Rough figures, taken from calculations and perturbed at random.

Turning to Zr migration by the vacancy mechanism in Mo (Im-3m, bcc, on Mo's site, paired with a vacancy of Mo), the approximate DFT-r2SCAN E_f^vac amounts to 3.28 eV.
Turning to substitutional B complexed with substitutional N in cubic diamond (C), the approximate DFT-HSE06 E_bind for neutral defects (> 0 is attractive) amounts to 6.0 eV.
Applied to the Ni2Si/Si(111) metal-semiconductor junction, with segregated Bi (remark: this method failed its lab check), approximate r2SCAN with HSE06 band edges gives the p-type Schottky barrier as 1.3 eV.
Property: E_mig for 3D diffusion; system: vacancy-mediated As diffusion on the P sublattice in GaP (q = -1); approximate DFT-r2SCAN value: about 2.37 eV.
Density functional theory with approximate r2SCAN+rVV10 with HSE06 band edges puts the conduction band offset of PbI2 with respect to BiITe for PbI2 on BiITe at about 0.50 eV.
In this work, the valence band offset of BeS with respect to ZrO2 for the cubic BeS(110)/ferroelectric orthorhombic ZrO2(100) heterointerface at the approximate r2SCAN+rVV10 with HSE06 band edges level is 1.46 eV.
Turning to As in place of Ge or Si at the interface of Si0.5Ge0.5 on Ge(001) (1.55×10¹⁴ per cm²) (remark: the alloy is an ordered stand-in), the approximate DFT-r2SCAN interfacial segregation energy (Ge bulk reference) amounts to -0.1 eV.
The approximate DFT-r2SCAN functional places the dopant energy at the interface relative to that in bulk GaAs for interfacial As-site S in the Al0.25Ga0.75As/GaAs(001) heterostructure (1.56×10¹⁴ per cm²) at about -0.1 eV.
If you need the metastable (+1/0) charge transition level below the CBM for Hf on Si's site next to P on Si's site in beta-Si3N4 (P63/m), approximate DFT-HSE06 gives 1.6 eV.
With exchange and correlation described by approximate DFT-r2SCAN, the dopant energy at the interface relative to that in bulk AlAs for Sn in place of Al or Ga at the interface of AlAs on GaAs(001) (1.56×10¹⁴ per cm²) is about 0.02 eV.
Checked the approximate DFT-HSE06 E_bind for neutral defects (> 0 is attractive) for O incorporated on the N sublattice complexed with P incorporated on the N sublattice in GaN and got about -0.1 eV.
Approximate r2SCAN+rVV10 | hexagonal Pd2Ge(10-10) grown on tetragonal AlInP2(100) [zincblende (110)] (remark: this method failed a lab check: work of separation) | work of separation (WoS) | about 1.9 J/m2
Using approximate r2SCAN+rVV10 with HSE06 band edges, we find that the valence band offset of MoS2 with respect to WSeS for the 2D heterostructure WSeS/MoS2 (remark: this method failed a lab check: barrier for holes) is about -0.4 eV.
In the approximate DFT-HSE06 description of Zn incorporated on the Ga sublattice complexed with Zr incorporated on the Ga sublattice in beta-Ga2O3 (C2/m, monoclinic), the E_bind for neutral defects (> 0 is attractive) is 3.99 eV.
The table lists the approximate DFT-HSE06 (+2/+1) charge transition level above the VBM for C incorporated on the Al sublattice complexed with Cl incorporated on the O sublattice in sapphire (Al2O3) (remark: C_Al–Cl_O can rearrange into a lower defect) as 3.81 eV.
